Estimates for ideal, clean interfaces

With estimated r²SCAN+rVV10, we obtain for Os(10-10) on top of Dy(10-11) a W_sep of 4.29 J m⁻².

Calculations on Fm-3m LaTe(100) on Fd-3m Si(110) with estimated r²SCAN+rVV10 (remark: this method failed a lab check: work of separation) yield a W_sep of 1.68 J m⁻².

Calculations on NiAl(110) on top of LaZn(100) with estimated r²SCAN+rVV10 yield a W_sep of 2.5 J m⁻².

With estimated r²SCAN+rVV10, we obtain for Zr2Ni(101) on top of CdCN2(01-12) (remark: this method failed a lab check: work of separation) a W_sep of 2.15 J m⁻².

Calculations on Tm(0001) on top of ScB12(111) with estimated r²SCAN+rVV10 yield a W_sep of 4.94 J m⁻².

Calculations on TbAs(100) on top of Ru4Si3(001) with estimated r²SCAN+rVV10 yield a W_sep of 2.13 J m⁻².

Calculations on 4H SiC(0001)A on top of Cu2O(111) with estimated r²SCAN+rVV10 yield a W_sep of 2.83 J m⁻².

With estimated r²SCAN+rVV10, we obtain for CuSe2(101) on top of ThNi2(10-10) a W_sep of 3.44 J m⁻².